Estimates for ideal, clean interfaces

{"compound": "Pm-3m PrCd(110) on Pa-3 MgSe2(110)", "method": "ML-estimated r²SCAN+rVV10", "remark": "this method failed a lab check: work of separation", "work of separation W_sep [J/m²]": 2.26}
{"compound": "Be (0001)/Ge (110) junction", "method": "ML-estimated r²SCAN+rVV10", "remark": "this method failed a lab check: work of separation", "work of separation W_sep [J/m²]": 1.96}
{"compound": "P63/mmc Ta2GaC(0001) on I4/mmm Th2N2Te(103)", "method": "ML-estimated r²SCAN+rVV10", "remark": "this method failed a lab check: work of separation", "work of separation W_sep [J/m²]": 2.35}
{"compound": "Pnnm Ti2Se(100) on P4/nmm ZrS(001)", "method": "ML-estimated r²SCAN+rVV10", "work of separation W_sep [J/m²]": 2.05}
{"compound": "interface between CoAl (110) and SnO₂ (101)", "method": "ML-estimated r²SCAN+rVV10", "remark": "this method failed a lab check: a work of adhesion's change between two substrates", "work of separation W_sep [J/m²]": 2.71}
{"compound": "PtSi (101)/NiAl (110) junction", "method": "ML-estimated r²SCAN+rVV10", "work of separation W_sep [J/m²]": 2.92}
{"compound": "Ti₈C₅ (011̄2)/SrS₂ (001) junction", "method": "ML-estimated r²SCAN+rVV10", "remark": "this method failed a lab check: work of separation", "work of separation W_sep [J/m²]": 3.22}
{"compound": "Tl (101̄1)/Au (100) junction", "method": "ML-estimated r²SCAN+rVV10", "work of separation W_sep [J/m²]": 1.74}
{"compound": "Im-3m Nb(100) on Pm-3m TbZn(111)", "method": "ML-estimated r²SCAN+rVV10", "work of separation W_sep [J/m²]": 3.12}
{"compound": "CaS (100)/MgBe₂N₂ (101̄1) junction", "method": "ML-estimated r²SCAN+rVV10", "work of separation W_sep [J/m²]": 0.47}
{"compound": "ThRh₃ (100)/TiB₂ (101̄1) junction", "method": "ML-estimated r²SCAN+rVV10", "work of separation W_sep [J/m²]": 5.13}
{"compound": "Pm-3m SmRh(110) on I4/mcm Hf2Si(211)", "method": "ML-estimated r²SCAN+rVV10", "work of separation W_sep [J/m²]": 3.12}
{"compound": "P6/mmm MgB2(10-11) on R-3m CuAlO2(11-20)", "method": "ML-estimated r²SCAN+rVV10", "remark": "this method failed a lab check: work of separation", "work of separation W_sep [J/m²]": 1.26}
{"compound": "Au (110)/ScPd₃ (111) junction", "method": "ML-estimated r²SCAN+rVV10", "work of separation W_sep [J/m²]": 2.83}
{"compound": "LiPd (101̄0)/bcc W (110) junction", "method": "ML-estimated r²SCAN+rVV10", "work of separation W_sep [J/m²]": 4.03}
{"compound": "YGe₃ (021)/CaPdF₆ (112̄0) junction", "method": "ML-estimated r²SCAN+rVV10", "remark": "this method failed a lab check: work of separation", "work of separation W_sep [J/m²]": 2.81}
{"compound": "LaH₂ (110)/SiO₂ (100) [P4₁2₁2] junction", "method": "ML-estimated r²SCAN+rVV10", "remark": "this method failed a lab check: work of separation", "work of separation W_sep [J/m²]": 2.6}
{"compound": "LuMg (111)/HfB₁₂ (111) junction", "method": "ML-estimated r²SCAN+rVV10", "work of separation W_sep [J/m²]": 4.74}
{"compound": "P63/mmc Co(10-10) on Fm-3m ErSb(100)", "method": "ML-estimated r²SCAN+rVV10", "work of separation W_sep [J/m²]": 2.31}
{"compound": "Rb₂SnCl₆ (111)/Li₃P (0001) junction", "method": "ML-estimated r²SCAN+rVV10", "work of separation W_sep [J/m²]": 0.43}
{"compound": "RbAgO (110)/BaGeO₃ (001) junction", "method": "ML-estimated r²SCAN+rVV10", "work of separation W_sep [J/m²]": 0.53}
{"compound": "NbPd₃ (112)/ZrW₂ (111) junction", "method": "ML-estimated r²SCAN+rVV10", "work of separation W_sep [J/m²]": 4.73}
{"compound": "NiMnSb (100)/Na₄OI₂ (001) junction", "method": "ML-estimated r²SCAN+rVV10", "remark": "this method failed a lab check: work of separation", "work of separation W_sep [J/m²]": 0.55}
{"compound": "NbB (001)/YCu₅ (112̄1) junction", "method": "ML-estimated r²SCAN+rVV10", "work of separation W_sep [J/m²]": 3.66}
{"compound": "Ti₃B₄ (001)/FeCo (110) junction", "method": "ML-estimated r²SCAN+rVV10", "work of separation W_sep [J/m²]": 4.09}
{"compound": "Ta₅B₆ (010)/Ta (110) junction", "method": "ML-estimated r²SCAN+rVV10", "work of separation W_sep [J/m²]": 6.3}
{"compound": "Ir₂P (110)/Ba₂ZnAs₂ (010) junction", "method": "ML-estimated r²SCAN+rVV10", "remark": "this method failed a lab check: work of separation", "work of separation W_sep [J/m²]": 1.45}
{"compound": "Fm-3m SrO(100) on P21/c TaON(100)", "method": "ML-estimated r²SCAN+rVV10", "work of separation W_sep [J/m²]": 0.99}
{"compound": "TiTe₂ (0001)/TlSbTe₂ (101̄4) junction", "method": "ML-estimated r²SCAN+rVV10", "remark": "this method failed a lab check: work of separation", "work of separation W_sep [J/m²]": 0.32}
{"compound": "Im-3m Ta(110) on Pm-3m YAg(110)", "method": "ML-estimated r²SCAN+rVV10", "work of separation W_sep [J/m²]": 2.96}
{"compound": "Ag(001) on PtCoO2(11−20) (delafossite structure)", "method": "ML-estimated r²SCAN+rVV10", "remark": "this method has passed no lab check, and failed one on pairs that react", "work of separation W_sep [J/m²]": 1.79}
{"compound": "Nb (100)/VIr₃ (100) junction", "method": "ML-estimated r²SCAN+rVV10", "work of separation W_sep [J/m²]": 5.27}